Estimated by a model fitted to DFT

ML-predicted HSE06 hybrid DFT gives a nearest-neighbor Na_Si–Zn_Si pair in c-Si a binding energy Eb (positive = bound) for Na_Si^0 + Zn_Si^- ⇌ (Na_Si–Zn_Si)^- of 1.74 eV.
estimated HSE06 hybrid DFT gives a nearest-neighbor Ti_Y–O_i pair in cubic Y2O3 a binding energy Eb (positive = bound) for Ti_Y^+ + O_i^+ ⇌ (Ti_Y–O_i)^2+ of 0.22 eV.
surrogate r2SCAN meta-GGA gives B migration by the interstitial mechanism in ZrN in Fm-3m (rock-salt) a migration barrier of 1.75 eV.
surrogate HSE06 hybrid DFT predicts that a nearest-neighbor Be_Al–Va_Al pair in sapphire (Al2O3) has a binding energy Eb (positive = bound) for neutral pair from neutral constituents of 1.04 eV.
estimated HSE06 hybrid DFT predicts that a nearest-neighbor As_Te–Lu_Zn pair in Te1 Zn1 in F-43m has a binding energy Eb (positive = bound) for neutral pair from neutral constituents of 2.78 eV.
surrogate HSE06 hybrid DFT predicts that a nearest-neighbor In_Ga–Sr_Ga pair in wurtzite GaN has a binding energy Eb (positive = bound) for In_Ga^0 + Sr_Ga^0 ⇌ (In_Ga–Sr_Ga)^0 of -0.02 eV.
ML-predicted HSE06 hybrid DFT gives vacancy-mediated tantalum diffusion on the carbon sublattice in C1 Si1 in F-43m (3C, q = -2) a migration barrier of 4.81 eV.
surrogate HSE06 hybrid DFT gives a nearest-neighbor Va_Ge–Ni_i pair in quartz-type GeO2 a binding energy Eb (positive = bound) for Va_Ge^0 + Ni_i^0 ⇌ (Va_Ge–Ni_i)^0 of 3.8 eV.
surrogate HSE06 hybrid DFT gives a nearest-neighbor C_O–Cr_i pair in m-HfO2 (remark: shallow levels aren't counted) a charge-state transition level (8+/6+) under the CBM of 4.14 eV.
ML-HSE06 hybrid DFT gives Ti on Zr's site next to interstitial N in monoclinic ZrO2 in P21/c (remark: shallow levels aren't counted) a charge-state transition level (−/2−) referenced to the VBM of 3.55 eV.
estimated HSE06 hybrid DFT gives a nearest-neighbor As_N–Be_Al pair in wurtzite AlN in P63mc (remark: shallow levels aren't counted) a charge-state transition level (0/−) under the CBM of 3.31 eV.
ML-estimated HSE06 hybrid DFT gives a vacancy of O next to interstitial H in α-quartz SiO2 in P3221 a binding energy Eb (positive = bound) for Va_O^0 + H_i^- ⇌ (Va_O–H_i)^- of 0.18 eV.
ML-predicted HSE06 hybrid DFT gives a nearest-neighbor K_B–P_B pair in h-BN in P63/mmc a binding energy Eb (positive = bound) for K_B^0 + P_B^2+ ⇌ (K_B–P_B)^2+ of 1.39 eV.